Neural-network predictions for real and hypothetical materials.

[ML-r2SCAN meta-GGA] Mn2Bi4Sn2B (I4/mmm), paired Mn-on-Bi and Bi-on-Mn antisites, charge: 0: antisite pair formation energy (nearby sites) = 1.70 eV
[ML-r2SCAN meta-GGA] Cs2MgGeS4 (Pc), paired Cs-on-Mg and Mg-on-Cs antisites, charge: 0: antisite pair formation energy (nearby sites) = 2.52 eV
[ML-r2SCAN meta-GGA] Sb3Pt5 (I4/mmm), paired Pt-on-Sb and Sb-on-Pt antisites, charge: 0: antisite pair formation energy (nearby sites) = 1.75 eV
[ML-r2SCAN+U] Ta2YO6 (P42/mnm), paired Ta-on-Y and Y-on-Ta antisites, charge: 0: antisite pair formation energy (nearby sites) = 0.19 eV
[ML-r2SCAN meta-GGA] chalcopyrite MgSnSb2, paired Mg-on-Sn and Sn-on-Mg antisites, charge: 0: antisite pair formation energy (nearby sites) = 0.73 eV
[ML-r2SCAN meta-GGA] Po3IrO8 (Immm), paired Ir-on-Po and Po-on-Ir antisites, charge: 0: antisite pair formation energy (nearby sites) = 1.45 eV
[ML-r2SCAN meta-GGA] beta-NaGaO2, paired Na-on-Ga and Ga-on-Na antisites, charge: 0: antisite pair formation energy (nearby sites) = 2.89 eV
[ML-r2SCAN meta-GGA] AlGe (Pmma), Ge and Al on each other's sites, charge: 0: antisite pair formation energy (nearby sites) = 1.06 eV
[ML-r2SCAN meta-GGA] TiTaMn (P4/nmm), Ta and Ti on each other's sites, charge: 0: antisite pair formation energy (nearby sites) = 0.09 eV
[ML-r2SCAN meta-GGA] Zr3In4C6 (R-3m), paired In-on-Zr and Zr-on-In antisites, charge: 0: antisite pair formation energy (nearby sites) = 2.81 eV
[ML-r2SCAN+rVV10] La3Mn2As4 (C2/m), paired As-on-Mn and Mn-on-As antisites, charge: 0: antisite pair formation energy (nearby sites) = 3.37 eV
[ML-r2SCAN meta-GGA] Sc2Cd2Ge2O9 (P41212), paired Ge-on-Sc and Sc-on-Ge antisites, charge: 0: antisite pair formation energy (nearby sites) = 1.67 eV
[ML-r2SCAN meta-GGA] ZnP2 (P21/c), paired P-on-Zn and Zn-on-P antisites, charge: 0: antisite pair formation energy (nearby sites) = 2.67 eV
[ML-r2SCAN meta-GGA] ScPdGeGa (F-43m), paired Pd-on-Ge and Ge-on-Pd antisites, charge: 0: antisite pair formation energy (nearby sites) = 0.52 eV
[ML-r2SCAN meta-GGA] MgAg2In (Fm-3m), paired In-on-Mg and Mg-on-In antisites, charge: 0: antisite pair formation energy (nearby sites) = 0.51 eV
[ML-r2SCAN meta-GGA] NbMoO2 (P21/c), paired Mo-on-O and O-on-Mo antisites, charge: 0: antisite pair formation energy (nearby sites) = 6.21 eV
[ML-r2SCAN meta-GGA] HfTiC (Pmmn), C and Hf on each other's sites, charge: 0: antisite pair formation energy (nearby sites) = 9.66 eV
[ML-r2SCAN meta-GGA] AuPd3 (Pm-3m), paired Au-on-Pd and Pd-on-Au antisites, charge: 0: antisite pair formation energy (nearby sites) = 0.25 eV
[ML-r2SCAN meta-GGA] Al4SiO8 (C2/m), paired Al-on-Si and Si-on-Al antisites, charge: 0: antisite pair formation energy (nearby sites) = -0.10 eV
[ML-r2SCAN meta-GGA] YZnAg (P-62m), paired Zn-on-Y and Y-on-Zn antisites, charge: 0: antisite pair formation energy (nearby sites) = 1.82 eV
[ML-r2SCAN meta-GGA] Hf3B4C6O21 (P212121), paired C-on-Hf and Hf-on-C antisites, charge: 0: antisite pair formation energy (nearby sites) = 5.96 eV
[ML-r2SCAN meta-GGA] CsTi2SbO6 (R3), Sb and Ti on each other's sites, charge: 0: antisite pair formation energy (nearby sites) = 1.45 eV
[ML-r2SCAN meta-GGA] GaTiAsO6 (Pnc2), paired Ti-on-As and As-on-Ti antisites, charge: 0: antisite pair formation energy (nearby sites) = 0.03 eV
[ML-r2SCAN meta-GGA] MgNi3N (Pm-3m), paired Mg-on-Ni and Ni-on-Mg antisites, charge: 0: antisite pair formation energy (nearby sites) = 1.76 eV
[ML-r2SCAN meta-GGA] Nb4AlC3 MAX phase, paired Al-on-Nb and Nb-on-Al antisites, charge: 0: antisite pair formation energy (nearby sites) = 3.06 eV
[ML-r2SCAN meta-GGA] AuFe4 (Ccce), paired Au-on-Fe and Fe-on-Au antisites, charge: 0: antisite pair formation energy (nearby sites) = 0.10 eV
[ML-r2SCAN meta-GGA] LaMn3Ga2Ir5 (P-3m1), paired Ir-on-Ga and Ga-on-Ir antisites, charge: 0: antisite pair formation energy (nearby sites) = 1.19 eV
[ML-r2SCAN meta-GGA] Ca4In2O (I41/amd), paired In-on-Ca and Ca-on-In antisites, charge: 0: antisite pair formation energy (nearby sites) = 3.04 eV
[ML-r2SCAN meta-GGA] MnRh3Zn2 (Cmmm), Rh and Zn on each other's sites, charge: 0: antisite pair formation energy (nearby sites) = 0.72 eV
[ML-r2SCAN meta-GGA] Al2Ga4O9 (Pbam), paired Al-on-Ga and Ga-on-Al antisites, charge: 0: antisite pair formation energy (nearby sites) = -0.03 eV
[ML-r2SCAN meta-GGA] KSb3O5 (P21/c), paired Sb-on-K and K-on-Sb antisites, charge: 0: antisite pair formation energy (nearby sites) = 2.35 eV
[ML-r2SCAN meta-GGA] Hg3Se2S (Cmc21), paired Hg-on-Se and Se-on-Hg antisites, charge: 0: antisite pair formation energy (nearby sites) = 1.79 eV